Estimates for ideal, clean interfaces

Gd2BiO2(001) on SiTe2(0001) by surrogate r2SCAN+rVV10 → separation work 2.4 J/m²
ZrPtGe(100) on RbLaO2(10-14) by surrogate r2SCAN+rVV10 (remark: this method failed a lab check: work of separation) → separation work 1.8 J/m²